## Pd<sub>3</sub>Co<sub>2</sub>Th(111) slab in #65
ML-RPBE results
adsorption energy of CO by RPBE: -1.43 eV

## Ga<sub>2</sub>YN<sub>3</sub> in #164
ML-r2SCAN results
static permittivity: 40.2

## interface of Y<sub>0.5</sub>Bi<sub>0.5</sub>ScO<sub>3</sub> with KTa<sub>0.75</sub>Nb<sub>0.25</sub>O<sub>3</sub>, coherently strained to (001)-oriented PbSnO<sub>3</sub>
an ML model of a dielectric-dependent hybrid with spin–orbit coupling results
remark: this method failed a lab check
electron barrier from the first layer into the second: -1.40 eV

## PbHfO3/SrZrO3 on Ba0.5Sr0.5HfO3(001)
an ML model of a dielectric-dependent hybrid with spin–orbit coupling results
remark: this method failed a lab check
hole barrier from the first layer into the second: 1.21 eV